Estimates, from a fitted model

For each compound: ML-estimated band gap [electron volts]; ML-estimated total thermal conductivity [W m⁻¹ K⁻¹]; ML-estimated Debye temperature [K]; ML-estimated bulk modulus B [gigapascals]; ML-estimated enthalpy of formation from the elements [eV/atom]
Be4CdIn2Se8: 2.55 2.5 264 54 -0.77
Sr3Sc2Cu2S1.8Fe0.2O5: 2.57 2.5 368 100 -2.7
Fe2Cu(PO4)2: 1.71 3.8 475 98 -2.0
KInI4O12: 4.17 1.1 217 27.2 -0.73
RuP2H4O9: 2.36 3.1 397 34.7 -1.7
hexagonal KNiI3 (P63/mmc, #194): 1.51 0.77 125 15.8 -0.8
Na0.2Ag0.8GaSe2: 1.84 0.63 196 44.6 -0.60
Yb0.95Tb0.05CrTeO6: 2.70 5.3 444 146 -2.3
ZnSe0.9S0.1: 2.65 6.3 278 66 -0.9
SrNbPO2: 1.11 3.5 387 107 -2.5
Cs3DySe3O12: 4.88 1.1 218 27.7 -1.7
MnBi0.08O0.92: 3.07 3.5 407 126 -1.9
AlTlTe2: 1.27 0.61 153 23.0 -0.52
K6MgO4: 3.21 1.8 326 39.7 -1.6
Si2Se3S0.97O0.03: 2.40 2.9 163 13.7 -0.66
InNaS1.76Se0.24: 2.83 1.2 279 44.6 -1.1